Machine-learning estimates, not calculations

With surrogate HSE06 hybrid DFT, we obtain for In on Zn's site next to interstitial Co in zinc-blende ZnS (F-43m) a pair binding energy (positive if bound) for E_F at the VBM of -0.96 eV.
Calculations on Al on Hf's site next to Mo on Hf's site in monoclinic HfO2 (P21/c) with estimated HSE06 hybrid DFT yield a pair binding energy (positive if bound) for Fermi level at the host's own trapped hole's level of -0.06 eV.
Calculations on the (F(O)–Cd(Ga)) defect complex in beta-Ga2O3 with ML-estimated HSE06 hybrid DFT yield a pair binding energy (positive if bound) for Cd(Ga)^{-} + F(O)^{+} ⇌ (Cd(Ga)-F(O))^{0} of 0.81 eV.
With ML-estimated HSE06 hybrid DFT, we obtain for the (O(C)–N(C)) defect complex in cubic diamond (C) a pair binding energy (positive if bound) for N(C)^{0} + O(C)^{-} ⇌ (N(C)-O(C))^{-} of 4.43 eV.
Calculations on the (S(O)–Li(Al)) defect complex in corundum (Al2O3) with ML-estimated HSE06 hybrid DFT yield a pair binding energy (positive if bound) for Li(Al)^{2-} + S(O)^{2+} ⇌ (Li(Al)-S(O))^{0} of 2.82 eV.
Calculations on the (H(i)–C(Sc)) defect complex in C-type Sc2O3 with estimated HSE06 hybrid DFT yield a pair binding energy (positive if bound) for C(Sc)^{+} + H(i)^{-} ⇌ (C(Sc)-H(i))^{0} of 2.8 eV.
With surrogate HSE06 hybrid DFT, we obtain for Fe on Zr's site next to interstitial F in monoclinic ZrO2 (P21/c) a pair binding energy (positive if bound) for Fe(Zr)^{-} + F(i)^{-} ⇌ (Fe(Zr)-F(i))^{2-} of -0.06 eV.
Calculations on O on C's site next to Sc on Si's site in 4H-SiC (P63mc) with ML-predicted HSE06 hybrid DFT yield a pair binding energy (positive if bound) for O(C)^{+} + Sc(Si)^{-} ⇌ (O(C)-Sc(Si))^{0} of 2 eV.
Calculations on Ca on Zn's site next to interstitial Mn in wurtzite ZnO (P63mc) with estimated HSE06 hybrid DFT yield a pair binding energy (positive if bound) for neutral pair from neutral constituents of 0.14 eV.
With estimated HSE06 hybrid DFT, we obtain for the (F(i)–Na(Mg)) defect complex in B1 MgO a pair binding energy (positive if bound) for Na(Mg)^{-} + F(i)^{+} ⇌ (Na(Mg)-F(i))^{0} of 1.08 eV.
With ML-predicted HSE06 hybrid DFT, we obtain for the (Ni(Ga)–Al(Ga)) defect complex in wurtzite GaN (P6_3mc) a pair binding energy (positive if bound) for Al(Ga)^{0} + Ni(Ga)^{0} ⇌ (Al(Ga)-Ni(Ga))^{0} of -0.02 eV.
Calculations on the (V(Si)–Ge(Si)) defect complex in diamond cubic Si (Fd-3m) with ML-HSE06 hybrid DFT yield a pair binding energy (positive if bound) for Ge(Si)^{0} + V(Si)^{2-} ⇌ (Ge(Si)-V(Si))^{2-} of 0.39 eV.